1. Pt(110)/monolayer ZrSe3: ML-r²SCAN+rVV10 with HSE06 band edges (remark: this method failed a lab check) n-type barrier height 0.30 eV
2. monolayer WSSe (S side down) on Mo(110): ML-r²SCAN+rVV10 with HSE06 band edges (remark: this method failed a lab check) n-type barrier height 0.62 eV
3. TiTe2/monolayer h-BN: ML-r²SCAN+rVV10 with HSE06 band edges (remark: this method failed a lab check) n-type barrier height 3.83 eV
4. Mg(0001)/monolayer arsenene: ML-r²SCAN+rVV10 with HSE06 band edges (remark: this method failed a lab check) n-type barrier height 0.56 eV
5. Ir(111)/monolayer PtS2: ML-r²SCAN+rVV10 with HSE06 band edges (remark: this method failed a lab check) n-type barrier height 1.27 eV
6. Sb(01-12)/monolayer SnSe2: ML-r²SCAN+rVV10 with HSE06 band edges (remark: this method failed a lab check) n-type barrier height 0.13 eV
7. monolayer InSe on Sb(0001): ML-r²SCAN+rVV10 with HSE06 band edges (remark: this method failed a lab check) n-type barrier height 0.39 eV
8. Au(100)/monolayer PdS2: ML-r²SCAN+rVV10 with HSE06 band edges (remark: this method failed a lab check) n-type barrier height 0.56 eV
9. PdBi2/monolayer GaS: ML-r²SCAN+rVV10 with HSE06 band edges (remark: this method failed a lab check) n-type barrier height 0.38 eV
10. Re(0001)/monolayer GeSe: ML-r²SCAN+rVV10 with HSE06 band edges (remark: this method failed a lab check) n-type barrier height 0.90 eV
11. monolayer PtTe2 on ZrTe2: ML-r²SCAN+rVV10 with HSE06 band edges (remark: this method failed a lab check) n-type barrier height 0.88 eV
12. PtTe/monolayer MoSi2N4: ML-r²SCAN+rVV10 with HSE06 band edges (remark: this method failed a lab check) n-type barrier height 1.08 eV
13. monolayer WSSe (Se side down) on Pd(110): ML-r²SCAN+rVV10 with HSE06 band edges (remark: this method failed a lab check) n-type barrier height 1.23 eV
14. graphite/monolayer ZrNCl: ML-r²SCAN+rVV10 with HSE06 band edges (remark: this method failed a lab check) n-type barrier height 0.24 eV
15. Ti(0001)/monolayer Sb2Te3: ML-r²SCAN+rVV10 with HSE06 band edges (remark: this method failed a lab check) n-type barrier height -0.16 eV
16. monolayer phosphorene on NiAl(110): ML-r²SCAN+rVV10 with HSE06 band edges (remark: this method failed a lab check) n-type barrier height 0.46 eV